Approximate values from a learned model

Compound & Space group & Functional & Electronic permittivity \\
\hline
O6RuY3 & R-3, No. 148 & ML-r2SCAN & 4.95 \\